Rough figures, taken from calculations and perturbed at random.

Approximate DFT-HSE06 ε(+/0) − Ev for Ga on Hf's site next to Mg on Hf's site in HfZrO4 (Pc, an ordered alloy) (remark: the host may rearrange around Ga_Hf–Mg_Hf(+1); the host may rearrange around Ga_Hf–Mg_Hf(0)): 0.59 eV.
Modelling B in place of Ge or Si at the interface of Ge on Si0.25Ge0.75(001) (0.79×10¹⁴ per cm²) (remark: the alloy is an ordered stand-in) with approximate DFT-r2SCAN, one finds that the interface segregation energy E_seg with respect to bulk Ge is about 0.06 eV.
Approximate DFT-r2SCAN ε(+/-) − Ev for the V_O-Li_Zn associate in InGaZnO4 (P2/m, #10, an ordered alloy): 1.3 eV.
Using approximate r2SCAN+rVV10 with HSE06 band edges, we find that the CBO (BaTiO3 relative to LaCuOSe) for tetragonal LaCuOSe(102) covered by orthorhombic perovskite BaTiO3(100) is -0.97 eV.
With the approximate DFT-r2SCAN functional, the upper-bound estimate of the three-dimensional migration energy barrier for germanium diffusing interstitially in SnO (P4/nmm, #129, tetragonal, neutral charge state) works out to 1.71 eV.
Result for Zn in place of Al or Ga at the interface of AlAs on GaAs(001) (0.78×10¹⁴ per cm²), approximate DFT-r2SCAN level, interface segregation energy with respect to a bulk-like site in GaAs: about 0.0 eV.
The table lists the approximate DFT-HSE06 interface segregation energy E_seg with respect to bulk Ge for Sn in place of Ge at the interface of GaAs on Ge(001) (1.55×10¹⁴ per cm²) as -0.19 eV.
We consider substitutional Al on Ge or Si sites at the Si0.75Ge0.25/Si(110) interface (1.19×10¹⁴ per cm²) (remark: the alloy is an ordered stand-in), for which the approximate DFT-r2SCAN energy change on moving the impurity from the main interface site to the Ge site in the bulk of Si0.75Ge0.25 is about 0.04 eV.
Checked the approximate DFT-HSE06 migration barrier Em in the [0 0 1] direction for bromine diffusing interstitially in HfZrO4 (Pc, #7, ordered ferroelectric, 1+ charge state) and got 1.24 eV.
For the Mg_C-Ge_C associate in C (Fd-3m, #227), the approximate DFT-HSE06 Ec − ε(0/-) is 0.99 eV.
Within approximate r2SCAN (Ansatz, on a learned potential's structure, mesh ang: 24, spin orbit: True), the segregation energy per defect for a Σ9(114) grain boundary in W (structure 2) with Cl at both interstitial site 2 and the spacious substitutional site comes to about -3.10 eV.
The table lists the approximate r2SCAN with hybrid band edges hole injection barrier for 4H-SiC with a Ta0.9Nb0.1O2.5 overlayer (remark: a learned potential made the glass) as about 2.2 eV.
For the minimum computed energy of the pair at 5.13 Å relative to the pair at its shortest separation (total charge +3) for the Mo_In-Al_In associate in c-In2O3, the approximate DFT-r2SCAN value is 0.44 eV.
The interstitial energy in the germanium interior with respect to the main interface site that approximate DFT-r2SCAN assigns to interstitial Cu at the Ge/Si(110) interface (1.59×10¹⁴ per cm²) (remark: another sort of site lies lower) is 0.4 eV.
Turning to V_O-mediated S_O diffusion in MgO (2+ charge state), the approximate DFT-r2SCAN Em (3D) amounts to about 1.93 eV.
With the approximate r2SCAN with HSE06 band edges functional, the EF − Ev at the interface for Ni3Al on amorphous Al2O3 (remark: a learned potential made the glass; doubtful) works out to about 3.9 eV.
Approximate HSE06 with spin–orbit coupling puts the VBO (In0.5Al0.0625Ga0.4375As0.8125Sb0.1875 relative to In0.125Al0.875As0.8125Sb0.1875) for the In0.5Al0.0625Ga0.4375As0.8125Sb0.1875/In0.125Al0.875As0.8125Sb0.1875 interface, coherently strained to (001)-oriented InP at about 0.13 eV.
The entry for the In_Si defect coordinated to 1 Ti and 4 Si at site 3 in plane 2 of Si/a-Ti0.62Si0.38 junction sample 2 records the approximate HSE06 with spin–orbit coupling shift in the Schottky barrier for electrons as 0.24 eV.
